Rough figures, taken from calculations and perturbed at random.

Density functional theory with approximate HSE puts the metastable ε(+/0) − E_v for the C–Sr complex (C_O–Sr_Hf) in ordered Hf0.5Zr0.5O2 (No. 7, an ordered alloy) at 2.7 eV.
The approximate HSE functional places the E_b for Fermi level in the middle of the gap (positive if bound) for the vacancy–vacancy complex (v_La–v_O) in hexagonal lanthanum(III) oxide (No. 164) at 1.41 eV.
Next is vacancy-assisted diffusion of substitutional Mg on Ag sites in metallic silver (Ag) (No. 225, fcc), where approximate r²SCAN puts the diffusion activation energy at about 1.7 eV.
Approximate HSE puts the 3D migration barrier for vacancy-assisted diffusion of substitutional Cu on Zn sites in zinc telluride (ZnTe) (No. 216, zinc-blende, q=-3) (remark: The guest and the vacancy have formal charges of one sign, so they may repel, and be kept together only by the definition) at 1.49 eV.
For the Y–H complex (Y_Hf–H_i) in ordered Hf0.5Zr0.5O2 (No. 7, an ordered alloy), approximate r²SCAN gives the metastable ε(-/2-) − E_v as about 1.75 eV.
We consider vacancy-assisted diffusion of substitutional S on Si sites in carborundum (SiC) (No. 216, 3C, q=0, unpaired electrons: 2), for which the approximate HSE 3D migration barrier is 4.64 eV.
Checked the approximate HSE E_mig along [0 1 0] for Cu diffusing interstitially in aluminium oxide (Al2O3) (No. 12, θ-phase, q=+1) and got about 0.2 eV.
